## As3O2(OH)4F [P21/m]
ML-HSE06+D3 results
estimated band gap: 5.76 eV

## Ca3Ni3PdO8 [R-3m]
ML-DD-r2SCANH with spin-orbit coupling results
estimated band gap: 3.60 eV

## Li3NiCr3S8 [R-3m]
ML-hybrid DFT (HSE06) results
estimated band gap: 0.00 eV

## MoSe3C8N8H20F24 [P1]
ML-hybrid DFT (HSE06) results
estimated band gap: 3.08 eV

## Sr2P2Se6 [R-3]
ML-G0W0 with spin-orbit coupling results
estimated band gap: 3.67 eV

## Mg22Be7ZnS30 [P1]
ML-GW (G₀W₀@r2SCAN) results
estimated band gap: 5.51 eV

## Li2Lu2O4(OH)4 [P21/c]
ML-hybrid DFT (HSE06) results
estimated band gap: 5.52 eV

## SrY(GaO3)2 [P-4]
ML-hybrid DFT (HSE06) results
estimated band gap: 0.13 eV